Estimates for ideal, clean interfaces

When a body-centered cubic Li(100)/loellingite FeAs2(010) stack is calculated with ML-predicted r²SCAN+rVV10 (remark: this method failed a lab check: work of separation), the ideal work of separation (W_sep) is 1.88 J/m^2.
We ran ML-predicted r²SCAN+rVV10 on a face-centered cubic Pt(110)/B2 SmRh(110) stack and found that its ideal work of separation (W_sep) is 4.2 J/m^2.
When a D8m W5Si3(110)/cubic ScS(100) stack is calculated with ML-predicted r²SCAN+rVV10, the ideal work of separation (W_sep) is 1.81 J/m^2.
When a cubic TiN(100)/orthorhombic Hf3AlN(021) stack is calculated with ML-predicted r²SCAN+rVV10, the ideal work of separation (W_sep) is 2.72 J/m^2.
When a tetragonal Cu2HgSiTe4(001)/cubic CaTe(100) stack is calculated with ML-predicted r²SCAN+rVV10, the ideal work of separation (W_sep) is 0.61 J/m^2.
We ran ML-predicted r²SCAN+rVV10 on a monoclinic TiO(20-1)/cubic Yb(100) stack and found that its ideal work of separation (W_sep) is 1.44 J/m^2.
We ran ML-predicted r²SCAN+rVV10 on a hexagonal Tb(10-11)/orthorhombic Zr3AlN(010) stack and found that its ideal work of separation (W_sep) is 2.96 J/m^2.
When an orthorhombic Hf3AlN(001)/hexagonal Nb3S4(10-10) stack is calculated with ML-predicted r²SCAN+rVV10, the ideal work of separation (W_sep) is 2.14 J/m^2.